Estimated by a model fitted to DFT

| formula | method | remark | work of separation [J/m²] |
|---|---|---|---|
| Ir(001)/Si-terminated W5Si3-structured W₅Si₃(110) interface | estimated r²SCAN+rVV10 | this method has passed no lab check, and failed one on pairs that react | 4.7 |